gallium phosphide (110)/trichromium silicide interface; ML-DFT-r2SCAN; specific interfacial energy: 1.9 J/m^2
Ca0.5Pb0.5HfO3/SrZr0.75Hf0.25O3 interface, (001) orientation, at the in-plane lattice constant of Sr0.5Pb0.5HfO3; an ML model of a dielectric-dependent hybrid + spin-orbit coupling (remark: this method failed a lab check); ΔE_c (SrZr0.75Hf0.25O3 relative to Ca0.5Pb0.5HfO3): 0.2 eV
Tl3RhO6 in R-3; ML-DFT-r2SCAN; estimated bandgap energy: 0.0 eV
Ta3Mn on amorphous HfO2; ML-DFT-r2SCAN (remark: a learned potential made the glass; this method failed a lab check); effective metal work function: 3.8 eV
Ir4Sn4Sr3 in I-43m, no. 217; ML-DFT-r2SCAN; plasma frequency ω_p: 2.2 eV
As3Ge2Si in C2/m, no. 12, carbon dopant on an arsenic site (C(As)); ML-r2SCAN+rVV10 with HSE06 band edges (remark: further charges may be stable); (+1/0) level relative to the valence band maximum: 0.0 eV
Ba2MgN4U in P2/m, no. 10; ML-DFT-r2SCAN; estimated bandgap energy: 0.8 eV
CaCuNi3Si4Y3 in P6_3/mmc, no. 194, (0001) face; ML-DFT-PBEsol; surface energy γ: 1.4 J/m^2
RaNi4O8 in R-3m, (0001) surface; ML-DFT-r2SCAN; IP: 2.0 eV
CaNV3 in C2/c, no. 15; ML-DFT-r2SCAN; plasma frequency ω_p: 1.9 eV
CaHfTi2Al4Ir7 in R-3, (21-31) surface; ML-DFT-r2SCAN; surface energy γ: 2.0 J/m^2
Pb3Tc–a-ZrO2 interface; ML-DFT-r2SCAN (remark: a learned potential made the glass; this method failed a lab check); effective metal work function: 4.1 eV